Surrogate-model predictions

Within ML-estimated HSE06, the Ge-on-Hf substitution directly beside substitutional Na on the Hf site in hafnon (HfSiO4) is found to have an energy released by the reaction Ge_Hf(0) + Na_Hf(+1) → Ge_Hf–Na_Hf(+1) of 0.53 eV. A complex of the Mg-on-Si substitution and N substituting for Si at nearest-neighbour separation in 4H-SiC was studied in ML-predicted HSE06, where its neutral-state association energy equals 2.6 eV.